ML estimates for possibly hypothetical materials (not first-principles results).

With ML-r2SCAN with HSE06 band edges, we obtain for Zn on Ga's site in LiGaO2 (space group Pna21) (remark: further charges may be stable) a trap level E_t − E_v (-1/0) of 1.8 eV.

With ML-r2SCAN with hybrid band edges, we obtain for amorphous Zr0.8Hf0.2O1.8 on GaN (remark: a learned potential made the glass; this method failed a lab check) a conduction band step from GaN to Zr₀.₈Hf₀.₂O₁.₈ of 1.3 eV.

With ML-r2SCAN+U, we obtain for GaIrV₂O₈ (space group P-1, No. 2) a hole effective mass of 2.9 m_e.

Calculations on Am₃MgIr₂O₉ (space group P-3m1, No. 164) with ML-r²SCAN (remark: without LO-TO splitting) yield a top zone-centre optical mode of 663 1/cm.

With ML-r2SCAN+rVV10, we obtain for the (010) surface of C₁₅H₁₃FO₂ (space group P-1, No. 2) (from the bulk band edges) an ionization energy of 5.4 eV.

With ML-r²SCAN, we obtain for BaAg₂GaS₄ (space group I222, No. 23) a bulk modulus of 52 GPa.

Calculations on K₃Sc₃Sb₂ (space group R-3m, No. 166) with ML-r2SCAN+rVV10 (remark: without LO-TO splitting) yield a top zone-centre optical mode of 242 1/cm.

Calculations on the Mo(Bi) defect in K₃BiCd₂O₆ (space group C2/m, No. 12) with ML-DD-RSH-CAM (remark: further charges may be stable) yield a trap level E_t − E_v (0/+1) of 2.9 eV.

With ML-r²SCAN, we obtain for ScRh₂Cu₂ (space group P4/mbm, No. 127) a free-carrier plasma frequency of 3.5 eV.

With ML-r2SCAN+rVV10, we obtain for amorphous Al₀.₅₃Mg₀.₂₈Zr₀.₁₅Hf₀.₀₄O₁.₄₅₅ (remark: a learned potential made the glass) a modulus of elasticity of 140 GPa.

With ML-HSE, we obtain for NaAgGa₂O₄ (space group P6₃/mmc, No. 194) a predicted bandgap of 2.8 eV.

With ML-r²SCAN, we obtain for the V(O)× defect in FePO₄ (space group C2/m, No. 12) (O-rich) an E_form of 3.9 eV.

Calculations on Y4TiN5 (space group Cm) with ML-r²SCAN yield an elastic shear modulus of 123 GPa.

With ML-r2SCAN+rVV10, we obtain for amorphous Ga₀.₄₃Sn₀.₂₄In₀.₂Zn₀.₁₃O₁.₅₅₅ (remark: a learned potential made the glass) a density ρ of 6.0 g/cm^3.

With ML-r2SCAN with HSE06's shift, we obtain for amorphous Hf₀.₆₄Al₀.₁₉Sn₀.₁₇O₁.₉₀₅ (remark: a learned potential made the glass; this method failed a lab check) a predicted E_g (Tauc) of 4.7 eV.

Calculations on Al2In2BiRuO6F6 (space group P21/c) with ML-r2SCAN+rVV10 yield a conduction-band effective mass of 5 m_e.

With ML-RPBE, we obtain for the (001) surface of Th₅GeSe₄ (space group I4/m, No. 87) a NH₂ adsorption energy (RPBE) of -0.8 eV.

Calculations on SrPbO2 (space group P21/c) with ML-r²SCAN yield a hole effective mass of 1.3 m_e.

Calculations on La₁₄Te₇Ru₅Rh₁₁ (space group P4mm, No. 99) with ML-r²SCAN yield a free-carrier plasma frequency of 2.2 eV.

Calculations on amorphous Pt55Ti45 oxide with ML-r2SCAN+rVV10 (remark: a learned potential made the glass) yield a formation energy of -2.2 eV atom⁻¹.

Calculations on the C(N) defect in YMoN₃ (space group Cmcm, No. 63) with ML-HSE (remark: further charges may be stable) yield a trap level E_t − E_v (0/+1) of 0.6 eV.

With an ML model of a dielectric-dependent hybrid + spin-orbit coupling, we obtain for Y₀.₅Bi₀.₅ScO₃/LaAl₀.₅Sc₀.₅O₃ (substrate: Ca₀.₅Pb₀.₅Zr₀.₅Ge₀.₅O₃(001)) (remark: this method failed a lab check) a valence band step from LaAl₀.₅Sc₀.₅O₃ to Y₀.₅Bi₀.₅ScO₃ of 1.0 eV.

With ML-r²SCAN, we obtain for Ga2IrO5 (space group P2/m) a bulk modulus of 186 GPa.

Calculations on amorphous Ge₃₅P₂₂Se₁₇Te₂₆ with ML-r²SCAN (remark: a learned potential made the glass) yield a static relative permittivity ε_r of 22.

With ML-r2SCAN+rVV10, we obtain for MgGa₂Te₄ (space group I-4, No. 82) (at 300 K) a κ_lat without phonon-isotope scattering of 4 W m⁻¹ K⁻¹.

With ML-r²SCAN, we obtain for a dilute Cr impurity in A15 W a heat of solution with respect to the pure elemental solute of 0.4 eV.

Calculations on Zn2BPS2 (space group Pca21) (temperature: 300) with ML-r2SCAN+rVV10 yield a Tr(κ_L)/3 of the isotopically pure material at 300 K (BTE, r2SCAN functional) of 19 W m⁻¹ K⁻¹.

Calculations on interstitial H in ZnZrNb2O8 (space group P2) with ML-HSE (remark: further charges may be stable) yield a trap level E_t − E_v (-1/0) of 4.4 eV.

With ML-HSE06 + spin-orbit coupling, we obtain for In0.4375Ga0.5625As0.1875P0.8125/Al0.0625Ga0.9375As0.75Sb0.25 on InP(001) (remark: this method failed a lab check) a conduction band step from In₀.₄₃₇₅Ga₀.₅₆₂₅As₀.₁₈₇₅P₀.₈₁₂₅ to Al₀.₀₆₂₅Ga₀.₉₃₇₅As₀.₇₅Sb₀.₂₅ of -0.1 eV.

Calculations on amorphous Y59Si32Ta9 oxynitride with 11% N with ML-HSE (remark: a learned potential made the glass) yield a predicted electronic gap counting tail states of 4.6 eV.

Calculations on CaMn₂HgF₈ (space group P-1, No. 2) with ML-r²SCAN yield a hole effective mass of 8 m_e.

Calculations on vacancy-mediated oxygen self-diffusion in Sr₃Mg₂O₇ (space group Cmcm, No. 63) (ion charge: -2, path: the easiest) with ML-r2SCAN on a learned potential's paths yield a diffusion energy barrier of 1.0 eV.